Estimated by a model fitted to DFT

formula  functional  remark  result
cubic GeTe(110) on a BaF2(110) substrate  ML-estimated r²SCAN+rVV10  -  work per unit area to separate the interface into two free surfaces 0.29 J/m2
PtTe(0001) on a Zr2Ni(110) substrate  ML-estimated r²SCAN+rVV10  -  work per unit area to separate the interface into two free surfaces 2.4 J/m2
TaSi2(0001) on a Ca2PI(0001) substrate  ML-estimated r²SCAN+rVV10  this method failed a lab check: work of separation  work per unit area to separate the interface into two free surfaces 0.45 J/m2
InP(100) on a NiCl2(0001) substrate  ML-estimated r²SCAN+rVV10  -  work per unit area to separate the interface into two free surfaces 0.26 J/m2
BeS(110) on a P2O5(100) substrate  ML-estimated r²SCAN+rVV10  -  work per unit area to separate the interface into two free surfaces 0.47 J/m2
Ni3Sn4(001) on a PdS2(001) substrate  ML-estimated r²SCAN+rVV10  this method failed a lab check: work of separation  work per unit area to separate the interface into two free surfaces 0.91 J/m2
Pd(111) on LiGaO2(010) (β-NaFeO2 structure)  ML-estimated r²SCAN+rVV10  this method failed a lab check: a work of adhesion's change between two substrates  reversible work per unit area to separate the interface into two free surfaces 1.41 J/m2
Rh(001) coating on Ca-terminated CaTiO3(010)  ML-estimated r²SCAN+rVV10  this method failed a lab check: a work of adhesion's change between two substrates  reversible work per unit area to separate the interface into two free surfaces 1.31 J/m2
Fe(110) on a BaSnF6(10-10) substrate  ML-estimated r²SCAN+rVV10  this method failed a lab check: work of separation  work per unit area to separate the interface into two free surfaces 0.51 J/m2
Ti(0001) on an InTe(111) substrate  ML-estimated r²SCAN+rVV10  -  work per unit area to separate the interface into two free surfaces 2.48 J/m2
Ti3O(10-10) on a ThCu2P2(0001) substrate  ML-estimated r²SCAN+rVV10  this method failed a lab check: work of separation  work per unit area to separate the interface into two free surfaces 2.7 J/m2
AuSn(0001) on a Ta2Si(112) substrate  ML-estimated r²SCAN+rVV10  -  work per unit area to separate the interface into two free surfaces 3.29 J/m2
P6222 NbGe2(10-10) on P63/mmc C(0001)  ML-estimated r²SCAN+rVV10  -  work per unit area to separate the interface into two free surfaces 0.8 J/m2
K(110) coating on La2O3(0001)  ML-estimated r²SCAN+rVV10  this method failed a lab check: a work of adhesion's change between two substrates  reversible work per unit area to separate the interface into two free surfaces 0.38 J/m2
Ta(110) coating on SrO(001)  ML-estimated r²SCAN+rVV10  this method failed a lab check: a work of adhesion's change between two substrates  reversible work per unit area to separate the interface into two free surfaces 1.29 J/m2
Ru(10-10) on a NbSi2(0001) substrate  ML-estimated r²SCAN+rVV10  -  work per unit area to separate the interface into two free surfaces 5.51 J/m2
Dy(0001) on a SiGe(110) substrate  ML-estimated r²SCAN+rVV10  this method failed a lab check: work of separation  work per unit area to separate the interface into two free surfaces 2.97 J/m2
Fm-3m MgS(100) on I-42d CaGeN2(110)  ML-estimated r²SCAN+rVV10  -  work per unit area to separate the interface into two free surfaces 1.47 J/m2
Ni(111) on a Sr(10-10) substrate  ML-estimated r²SCAN+rVV10  -  work per unit area to separate the interface into two free surfaces 2.44 J/m2
Nb3Si(110) on a RuAs2(010) substrate  ML-estimated r²SCAN+rVV10  this method failed a lab check: work of separation  work per unit area to separate the interface into two free surfaces 3.88 J/m2
V8N(100) on a CoGa3(001) substrate  ML-estimated r²SCAN+rVV10  -  work per unit area to separate the interface into two free surfaces 3.94 J/m2
CrO2(101) on an Ir(111) substrate  ML-estimated r²SCAN+rVV10  -  work per unit area to separate the interface into two free surfaces 2.12 J/m2
P4/mbm Ta3B2(100) on P63/mmc MnSb(10-11)  ML-estimated r²SCAN+rVV10  -  work per unit area to separate the interface into two free surfaces 3.37 J/m2
Pd3Te2(110) on an Au(111) substrate  ML-estimated r²SCAN+rVV10  -  work per unit area to separate the interface into two free surfaces 1.77 J/m2
ScB12(110) on a Cs(110) substrate  ML-estimated r²SCAN+rVV10  -  work per unit area to separate the interface into two free surfaces 1.21 J/m2
Pm-3m TmIn3(110) on P63/mmc Ti2GaN(0001)  ML-estimated r²SCAN+rVV10  -  work per unit area to separate the interface into two free surfaces 3.09 J/m2
CoCr2O4(110) on a CsAu(110) substrate  ML-estimated r²SCAN+rVV10  -  work per unit area to separate the interface into two free surfaces 1.11 J/m2
Fe(110) on SrF2(110) (fluorite structure)  ML-estimated r²SCAN+rVV10  this method failed a lab check: a work of adhesion's change between two substrates  reversible work per unit area to separate the interface into two free surfaces 0.63 J/m2
La4Ti3O12(10-14) on an AgCl(100) substrate  ML-estimated r²SCAN+rVV10  -  work per unit area to separate the interface into two free surfaces 0.8 J/m2
Fm-3m PtIn2(111) on P4/mmm MnAl(001)  ML-estimated r²SCAN+rVV10  -  work per unit area to separate the interface into two free surfaces 2.26 J/m2
Y2BiO2(001) on a NaCl(100) substrate  ML-estimated r²SCAN+rVV10  this method failed a lab check: work of separation  work per unit area to separate the interface into two free surfaces 0.63 J/m2
Ag(110) on a LiPd(10-10) substrate  ML-estimated r²SCAN+rVV10  -  work per unit area to separate the interface into two free surfaces 2.91 J/m2